compound; space group; case; functional; remark; result
Ca3P14; P21/c; C-for-P substitution; ML-r2SCAN+rVV10 with HSE06 band edges; further charges may be stable; ε(-/0) − Ev 0.7 eV
largely disordered Zr3Nb/a-SiO2 gate stack; -; -; ML-r²SCAN; "a learned potential made the glass; this method failed a lab check"; Φm,eff 3.6 eV